# Predictions of a model fitted to DFT for possibly hypothetical materials

| compound | space group | system | theory | remark | result |
|---|---|---|---|---|---|
| CaTiO(PO4) | C2/c | - | ML-r²SCAN+U+rVV10 | - | estimated band gap 1.8 eV |
| MgGeO3 | Cmcm | Li on Mg's site | ML-DD-RSH-CAM | further charges may be stable | transition level above valence band (+1/0) 1.1 eV |
| tetragonal AgZn$_2$InS$_4$ | I$\bar{4}$2m | - | ML-r²SCAN | - | static permittivity 9 |
| monoclinic Al$_5$Sn$_5$Os$_4$Pt$_2$Rh$_4$ | C2 | - | ML-r²SCAN | - | plasma frequency 3.2 eV |